Machine-learning estimates, not calculations

θ-Al2O3, 0 state of the interstitial Se atom by ML-r2SCAN => long-range migration barrier 0.21 eV